Estimated by a model fitted to DFT

surrogate r²SCAN+rVV10 gives Pmmn TaNi3(001) on Fm-3m Pt(111) a W_sep of 4.67 J m-2.
surrogate r²SCAN+rVV10 predicts that the cubic NdTe(100)/hexagonal Ti(0001) interface has a W_sep of 2.06 J m-2.
surrogate r²SCAN+rVV10 predicts that P4/mmm FePt(100) on P213 ZrOS(110) (remark: this method failed a lab check: work of separation) has a W_sep of 1.72 J m-2.
surrogate r²SCAN+rVV10 gives the cubic Rh(110)/orthorhombic Sr3As4(010) interface (remark: this method failed a lab check: work of separation) a W_sep of 2.68 J m-2.
surrogate r²SCAN+rVV10 gives Pm-3m NbIr3(100) on P31c Si3N4(10-10) (remark: this method failed a lab check: work of separation) a W_sep of 3.18 J m-2.
surrogate r²SCAN+rVV10 predicts that the cubic Na3OCl(100)/cubic Ca3BiN(100) interface has a W_sep of 1.15 J m-2.
surrogate r²SCAN+rVV10 predicts that Hf(0001) on top of C-terminated Ti3AlC(001) (antiperovskite type) (remark: this method has passed no lab check, and failed one on pairs that react) has a W_sep of 3.73 J m-2.
surrogate r²SCAN+rVV10 gives the cubic Nb3Au(110)/hexagonal V2GaC(0001) interface a W_sep of 4.86 J m-2.
surrogate r²SCAN+rVV10 predicts that the cubic Pt(111)/cubic LaPd3(100) interface has a W_sep of 3.79 J m-2.
surrogate r²SCAN+rVV10 predicts that the orthorhombic MgGeN2(010)/orthorhombic AlGaN2(100) [wurtzite (11-20)] interface has a W_sep of 4.64 J m-2.
surrogate r²SCAN+rVV10 predicts that Pm-3m SrMg(110) on Fd-3m MgRh2O4(100) (remark: this method failed a lab check: work of separation) has a W_sep of 4.65 J m-2.
surrogate r²SCAN+rVV10 gives Pm-3m HoHg(111) on P-3m1 CaMg2As2(10-11) (remark: this method failed a lab check: work of separation) a W_sep of 1.38 J m-2.